Approximate values: calculated results with some random noise added.

In the approximate HSE06 description of H in an interstitial position complexed with Cl at the S position (H_i–Cl_S) in zincblende ZnS (F-43m), the pair binding energy for neutral defects (positive = bound) is about 2.99 eV.
Property: pair binding energy for neutral defects (positive = bound); system: Si on Ge's site next to a vacancy of O in rutile GeO2 (P42/mnm); approximate HSE06 value: -0.43 eV.
Approximate HSE06 predicts the pair binding energy for neutral defects (positive = bound) for a vacancy of Be next to interstitial H in wurtzite BeO (P63mc) to be 7.1 eV.
For the pair binding energy for neutral defects (positive = bound) of S at the C position complexed with O at the C position (S_C–O_C) in 4H-SiC (P6_3mc), approximate HSE06 yields about 1.02 eV.
For a system consisting of Al on Ge's site next to P on Ge's site in diamond-cubic Ge (Fd-3m), the approximate HSE06 pair binding energy for neutral defects (positive = bound) is 1.41 eV.
Our approximate HSE06 estimate of the pair binding energy for neutral defects (positive = bound) for La at the Sr position complexed with F at the O position (La_Sr–F_O) in antiferrodistortive TiSrO3 (remark: sensitive to the host's soft mode; the perfect host can distort, which the reference lacks) is about 0.12 eV.
Within the approximate HSE06 approximation, the pair binding energy for neutral defects (positive = bound) for Al on Zr's site next to Al on Zr's site in monoclinic ZrO2 (P21/c) takes the value about 1.97 eV.
The approximate HSE06 result for the pair binding energy for neutral defects (positive = bound) of B on Ge's site next to interstitial Li in diamond-cubic Ge (Fd-3m) is about 1.01 eV.
Q: What is the approximate HSE06 pair binding energy for neutral defects (positive = bound) for As on Si's site next to Mg on Si's site in 4H-SiC (P63mc)? A: about 2.85 eV.
Note on a missing O atom complexed with Zn at the Cu position (v_O–Zn_Cu) in cuprite Cu2O: pair binding energy for neutral defects (positive = bound) with approximate HSE06 is 0.04 eV.
With the approximate HSE06 functional, the pair binding energy for neutral defects (positive = bound) for Al on Si's site next to F on C's site in 4H-SiC (P63mc) works out to 4.3 eV.
Result for H in an interstitial position complexed with Si at the As position (H_i–Si_As) in zincblende GaAs, approximate HSE06 level, pair binding energy for neutral defects (positive = bound): about 1.84 eV.
Applied to C at the As position complexed with Be at the B position (C_As–Be_B) in cubic BAs (F-43m) (remark: Be_B–C_As(0) may not be converged), approximate HSE06 gives the pair binding energy for neutral defects (positive = bound) as 0.90 eV.
Q: What is the approximate HSE06 pair binding energy for neutral defects (positive = bound) for a missing O atom complexed with Zn at the Ga position (v_O–Zn_Ga) in β-Ga2O3? A: about 2.10 eV.
The approximate HSE06 data give the pair binding energy for neutral defects (positive = bound) for Ba on Hf's site next to Ba on Hf's site in monoclinic HfO2 (P21/c) (remark: the host may rearrange around Ba_Hf(0)) as 2.26 eV.
